orthorhombic bismuth antimonide (space group Pmma) by ML-r²SCAN+rVV10 → estimated E_g 0.00 eV